Estimates from a network trained on simulations for materials that may not exist

With ML-r2SCAN meta-GGA, we obtain for F and Lu on each other's sites in LuInF6 [P21/m] (charge: 0) an energy to exchange two nearby atoms of 8.4 eV. With ML-r2SCAN meta-GGA, we obtain for a single Au ↔ In site swap in AuIn₆Bi₂ [P2/m] (charge: 0) an energy to exchange two nearby atoms of 0.4 eV. With ML-r2SCAN+rVV10, we obtain for a single Os ↔ Si site swap in Os₃Si₄P₃ [Im3̄m] (charge: 0) an energy to exchange two nearby atoms of 3.8 eV. Calculations on Al and Cu on each other's sites in Er2CuAl [P4/mmm] (charge: 0) with ML-r2SCAN meta-GGA yield an energy to exchange two nearby atoms of 0.2 eV. Calculations on a single Ga ↔ Pd site swap in BaPd₅Ga₂ [C2] (charge: 0) with ML-r2SCAN meta-GGA yield an energy to exchange two nearby atoms of 1.0 eV. With ML-r2SCAN meta-GGA, we obtain for a single Ba ↔ Ga site swap in Ba₃Ga₂O₆ [I4/mmm] (charge: 0) an energy to exchange two nearby atoms of 3.7 eV. With ML-r2SCAN meta-GGA, we obtain for Au and Zn on each other's sites in NdAuZn [Pnma] (charge: 0) an energy to exchange two nearby atoms of 0.3 eV. With ML-r2SCAN+rVV10, we obtain for Sb and La on each other's sites in LaMg3Be4Sb3Te13 [P1] (charge: 0) an energy to exchange two nearby atoms of 0.3 eV. Calculations on Ca and Sr on each other's sites in Sr2CaLuN3 [P4/mmm] (charge: 0) with ML-r2SCAN meta-GGA yield an energy to exchange two nearby atoms of -0.1 eV. Calculations on a single P ↔ Cs site swap in Cs₃PO₄ [Pnma] (charge: 0) with ML-r2SCAN meta-GGA yield an energy to exchange two nearby atoms of 5.9 eV. With ML-r2SCAN meta-GGA, we obtain for a single Li ↔ Bi site swap in Ba₆Li₂FeBi₃ [Fm3̄m] (charge: 0) an energy to exchange two nearby atoms of 1.4 eV. With ML-r2SCAN meta-GGA, we obtain for a single Ga ↔ Ag site swap in Ag₂Ga₆Al [P6̄m2] (charge: 0) an energy to exchange two nearby atoms of 0.1 eV. With ML-r2SCAN meta-GGA, we obtain for Li and Ag on each other's sites in LiAg3Se2 [P21] (charge: 0) an energy to exchange two nearby atoms of 0.1 eV. Calculations on a single Pt ↔ In site swap in ScPt₄In [F4̄3m] (charge: 0) with ML-r2SCAN meta-GGA yield an energy to exchange two nearby atoms of 1.2 eV. Calculations on a single Ag ↔ Cd site swap in Ag₃VCd₂O₆ [C2/m] (charge: 0) with ML-r2SCAN meta-GGA yield an energy to exchange two nearby atoms of 1.1 eV. With ML-r2SCAN meta-GGA, we obtain for Si and Ta on each other's sites in TaSi2 [Cmcm] (charge: 0) an energy to exchange two nearby atoms of 4.1 eV. Calculations on a single Co ↔ Si site swap in Co₂Si [P6₃/mmc] (charge: 0) with ML-r2SCAN meta-GGA yield an energy to exchange two nearby atoms of 1.4 eV. Calculations on a single Ag ↔ Cu site swap in Ag₂CuSiS₄ [I4̄] (charge: 0) with ML-r2SCAN meta-GGA yield an energy to exchange two nearby atoms of 0.2 eV. With ML-r2SCAN+rVV10, we obtain for Sn and Se on each other's sites in SnSe2 [R-3m] (charge: 0) an energy to exchange two nearby atoms of 3.3 eV. With ML-r2SCAN+U, we obtain for a single Fe ↔ Ru site swap in FeRu₂O₆ [P4₂/mnm] (charge: 0) an energy to exchange two nearby atoms of 0.4 eV. With ML-r2SCAN meta-GGA, we obtain for Y and Ag on each other's sites in Y2HfAg [P4/mmm] (charge: 0) an energy to exchange two nearby atoms of 1.4 eV. Calculations on Zn and Pt on each other's sites in LaPtZn2 [Cmcm] (charge: 0) with ML-r2SCAN meta-GGA yield an energy to exchange two nearby atoms of 0.9 eV. With ML-r2SCAN+rVV10, we obtain for a single In ↔ Fe site swap in FeIn₂Te₄ [Pmn2₁] (charge: 0) an energy to exchange two nearby atoms of 0.2 eV. Calculations on a single Ge ↔ Ag site swap in SrAgGe₃ [I4mm] (charge: 0) with ML-r2SCAN meta-GGA yield an energy to exchange two nearby atoms of 0.3 eV. With ML-r2SCAN meta-GGA, we obtain for Ni and V on each other's sites in YNb4Al5V6Ni4 [C2] (charge: 0) an energy to exchange two nearby atoms of 0.2 eV. Calculations on Tc and Sr on each other's sites in Sr3Tc2O7 [I4/mmm] (charge: 0) with ML-r2SCAN meta-GGA yield an energy to exchange two nearby atoms of 6.2 eV. Calculations on Pd and O on each other's sites in Pd16O7 [I-43m] (charge: 0) with ML-r2SCAN meta-GGA yield an energy to exchange two nearby atoms of 2.2 eV. Calculations on a single Pb ↔ S site swap in PbS [Cmcm] (charge: 0) with ML-r2SCAN+rVV10 yield an energy to exchange two nearby atoms of 4.1 eV. With ML-r2SCAN meta-GGA, we obtain for Ga and Ge on each other's sites in LaZnGa2Ge [P-3m1] (charge: 0) an energy to exchange two nearby atoms of 0.1 eV. Calculations on a single Ge ↔ Pt site swap in Pt₃Ge [Pm3̄m] (charge: 0) with ML-r2SCAN meta-GGA yield an energy to exchange two nearby atoms of 1.6 eV. With ML-r2SCAN+rVV10, we obtain for a single Sr ↔ Mn site swap in SrMnS₃ [Pnma] (charge: 0) an energy to exchange two nearby atoms of 3.3 eV. With ML-r2SCAN meta-GGA, we obtain for Pa and Ni on each other's sites in CaNiPa4 [Pbam] (charge: 0) an energy to exchange two nearby atoms of 1.5 eV.